Neural-network predictions for possibly hypothetical materials:

[ML-r2SCAN+rVV10 with HSE06 band edges] GdScO3(001) [Pnma]/GeS(100) [Pnma] heterostructure (remark: 4f levels left out): valence offset (film less substrate) = -2.30 eV
[ML-r2SCAN+rVV10 with HSE06 band edges] Dy2O2Te(103) [I4/mmm]/KPrO2(0001) [R-3m] heterostructure (remark: 4f levels left out): valence offset (film less substrate) = -0.96 eV